Output of a DFT surrogate for materials that may not exist (not first-principles results)

amorphous Ag21As6Se73 by ML-r2SCAN+rVV10 (remark: a learned potential made the glass) -> Young's modulus of elasticity 23.8 GPa
amorphous Ta54Hf29W17 oxide by ML-r2SCAN+rVV10 (remark: a learned potential made the glass) -> Young's modulus of elasticity 83 GPa
amorphous yttrium-silicon (28 at.% Y and 72 at.% Si) by ML-DFT (r2SCAN) (remark: a learned potential made the glass; the modulus is about 15% above a fully relaxed glass's) -> Young's modulus of elasticity 87 GPa
amorphous Al40.7Si4O27.6N27.6 by ML-r2SCAN+rVV10 (remark: a learned potential made the glass) -> Young's modulus of elasticity 201 GPa
amorphous Ta-Hf-Zr-O (cation ratio Ta:Hf:Zr = 71:23:6) by ML-r2SCAN+rVV10 (remark: a learned potential made the glass) -> Young's modulus of elasticity 104 GPa
amorphous B-Hf-Si-O (cation ratio B:Hf:Si = 73:14:13) by ML-r2SCAN+rVV10 (remark: a learned potential made the glass) -> Young's modulus of elasticity 43.6 GPa
amorphous Si-B-Ti-O (cation ratio Si:B:Ti = 46:32:22) by ML-r2SCAN+rVV10 (remark: a learned potential made the glass) -> Young's modulus of elasticity 50.3 GPa
amorphous Si22.3Al16.8O42.6N18.2 by ML-r2SCAN+rVV10 (remark: a learned potential made the glass) -> Young's modulus of elasticity 146 GPa
amorphous Sb15Si26Ge17Se42 by ML-r2SCAN+rVV10 (remark: a learned potential made the glass) -> Young's modulus of elasticity 30.5 GPa
amorphous Ti58La27Ge15 oxide by ML-r2SCAN+rVV10 (remark: a learned potential made the glass) -> Young's modulus of elasticity 99 GPa
amorphous B78K11Ti6Zr5 oxide by ML-r2SCAN+rVV10 (remark: a learned potential made the glass) -> Young's modulus of elasticity 35.0 GPa
amorphous germanium-antimony-selenium (58 at.% Ge, 21 at.% Sb and 21 at.% Se) by ML-r2SCAN+rVV10 (remark: a learned potential made the glass) -> Young's modulus of elasticity 48.1 GPa
amorphous zirconium-titanium (62 at.% Zr and 38 at.% Ti) by ML-DFT (r2SCAN) (remark: a learned potential made the glass; the modulus is about 15% above a fully relaxed glass's) -> Young's modulus of elasticity 68 GPa
amorphous cobalt-boron (77 at.% Co and 23 at.% B) by ML-DFT (r2SCAN) (remark: a learned potential made the glass; the modulus is about 15% above a fully relaxed glass's) -> Young's modulus of elasticity 184 GPa
amorphous indium-zirconium-tellurium (63 at.% In, 20 at.% Zr and 17 at.% Te) by ML-r2SCAN+rVV10 (remark: a learned potential made the glass) -> Young's modulus of elasticity 48.9 GPa
amorphous Ti16.1Zr12.9Ta4.3Y2.5O47.5N16.7 by ML-r2SCAN+rVV10 (remark: a learned potential made the glass) -> Young's modulus of elasticity 144 GPa
amorphous aluminum-nitrogen (36 at.% Al and 64 at.% N, 2.413 g/cm3) by ML-r2SCAN+rVV10 (remark: a learned potential made the glass) -> Young's modulus of elasticity 223 GPa
amorphous Co57Zr38Nb5 by ML-DFT (r2SCAN) (remark: a learned potential made the glass; the modulus is about 15% above a fully relaxed glass's) -> Young's modulus of elasticity 104 GPa
amorphous Hf-W-Y-Si-O (cation ratio Hf:W:Y:Si = 39:30:16:15) by ML-r2SCAN+rVV10 (remark: a learned potential made the glass) -> Young's modulus of elasticity 75 GPa
amorphous tungsten-arsenic-tellurium-sulfur (8 at.% W, 35 at.% As, 44 at.% Te and 13 at.% S) by ML-r2SCAN+rVV10 (remark: a learned potential made the glass) -> Young's modulus of elasticity 21.4 GPa
amorphous Zn62Al34Ga4 oxide by ML-r2SCAN+rVV10 (remark: a learned potential made the glass) -> Young's modulus of elasticity 102 GPa
amorphous Sc-Ge-Si-Ga-O (cation ratio Sc:Ge:Si:Ga = 36:32:23:9) by ML-r2SCAN+rVV10 (remark: a learned potential made the glass) -> Young's modulus of elasticity 87 GPa
amorphous Ge-doped Ta2O5 (10 cation % Ge) by ML-r2SCAN+rVV10 (remark: a learned potential made the glass) -> Young's modulus of elasticity 90 GPa
amorphous Sb44Ge6Si25Te25 by ML-r2SCAN+rVV10 (remark: a learned potential made the glass) -> Young's modulus of elasticity 33.7 GPa